Predictions of a model fitted to DFT for known or invented materials:

formula; symmetry; method; energy separation between the two lowest conduction bands [eV]
triclinic C24H26N4O14Zn; P-1, #2; ML-r2SCAN+rVV10; 0.2
rhombohedral K8OBr3Cl3; R-3m, #166; ML-r2SCAN+rVV10; 1.5
orthorhombic CuLaSrS3; Ibam, #72; ML-r2SCAN+rVV10; 0.4
monoclinic Mg(HSeO3)2 (magnesium hydrogen selenite); P21/c, #14; ML-DFT-r2SCAN; 0.1
triclinic Sr3H14C5O2; P-1, #2; ML-r2SCAN+rVV10; 0.6
ScAgSeS; R-3m; ML-DFT-r2SCAN; 0.4
monoclinic GaAgLiF5; C2/c, #15; ML-DFT-r2SCAN; 2.9
triclinic C8H18Cl4P2; P-1, #2; ML-r2SCAN+rVV10; 0.1
KNaAgBr3; P21/m; ML-r2SCAN+rVV10; 1.5
monoclinic MgAs2O6; C2/c, #15; ML-DFT-r2SCAN; 1.6
SrNdGaCuP7; Cc; ML-DFT-r2SCAN; 0.4
triclinic C18H17F3P2; P-1, #2; ML-r2SCAN+rVV10; 0.0
monoclinic SnHoF7; P21/c, #14; ML-DFT-r2SCAN; 0.5
rhombohedral LaHClF; R-3m, #166; ML-r2SCAN+rVV10; 0.0
tetragonal MgBa4F10; I4/m, #87; ML-DFT-r2SCAN; 0.9
cubic Mg4Na3RbBr12; Im-3, #204; ML-r2SCAN+rVV10; 1.1